Machine-learning estimates, not calculations

When interstitial In diffusion in SnO [P4/nmm] (tetragonal, charge +3) is calculated with ML-estimated r2SCAN, the migration enthalpy is 0.77 eV. When In on interstitial sites [+3] in tetragonal ZrO2 is calculated with estimated r2SCAN, the activation energy for migration is 2.18 eV. When Mo interstitial in charge state 0 in AlAs [F-43m] (zinc-blende) is calculated with ML-estimated r2SCAN, the diffusion barrier is 1.48 eV. When B migration by the interstitial mechanism in WSe2 [P63/mmc] (bulk 2H, charge +1) is calculated with ML-r2SCAN, the migration barrier is 1.13 eV.